compound & space group & system & theory & remark & result \\
\hline
a-As$_{41}$S$_{41}$Y$_{18}$ & - & - & ML-r2SCAN meta-GGA & a learned potential made the glass & DC dielectric constant 15.9 \\
tetragonal ScNbReMo & #127 & - & ML-r2SCAN meta-GGA & - & estimated band gap E$_{g}$ 0.00 eV \\
ScSi/AlN(10-10) & - & - & ML-r2SCAN with HSE06 band edges & this method failed a lab check & Schottky barrier Φ$_{n}$ 2.44 eV \\
tetragonal Mg$_{4}$As$_{2}$O & #139 & - & ML-r2SCAN+rVV10, averaged at 300 K & - & ⟨m$_{h}$*⟩ 0.64 m0 \\
monoclinic Ca$_{4}$Ta$_{2}$O$_{9}$ & #14 & N$_\text{O}$ & ML-r2SCAN with HSE06 band edges & further charges may be stable & (−1/0) CTL above the VBM 2.13 eV \\
orthorhombic Hg$_{3}$Cs$_{2}$Se$_{2}$ & #65 & - & ML-HSE06 hybrid DFT & - & estimated band gap E$_{g}$ 1.29 eV \\
amorphous Bi64Mg19Si17 oxide & - & - & ML-r2SCAN+rVV10 & a learned potential made the glass & volumetric mass density 7.06 g cm⁻³ \\
tetragonal FeNb$_{3}$In$_{4}$ & #123 & - & ML-r2SCAN+rVV10 & - & compression modulus 125 GPa \\
amorphous B73Na27 oxide & - & - & ML-r2SCAN with HSE06's shift & a learned potential made the glass; this method failed a lab check & estimated Tauc optical gap 6.92 eV \\
monoclinic Hf$_{3}$ThO$_{8}$ & #15 & - & ML-r2SCAN meta-GGA & - & G 79 GPa \\
monoclinic Hf$_{6}$Zn$_{3}$SnGe$_{4}$ & #11 & - & ML-r2SCAN meta-GGA & - & plasma energy 2.64 eV \\
La2Rh6Sb & C2/m & - & ML-r2SCAN meta-GGA & - & compression modulus 151 GPa \\
Zn18NbW17N36 & P-6m2 & (0001) surface & ML-r2SCAN meta-GGA & - & E$_{surf}$ 1.65 J/m^2 \\
InBi/Si(111), with In segregated at the interface & - & - & ML-r2SCAN with HSE06 band edges & this method failed a lab check & Schottky barrier Φ$_{n}$ 0.71 eV \\
tetragonal Cs$_{2}$Cu$_{3}$Se$_{4}$ & #127 & - & ML-HSE06 hybrid DFT & - & estimated band gap E$_{g}$ 0.00 eV \\
monoclinic Ca$_{2}$AlRhCl$_{12}$ & #14 & single Ca ↔ Rh site swap, charge: 0 & ML-r2SCAN meta-GGA & - & E$_{f}$ (close antisite pair) 1.63 eV \\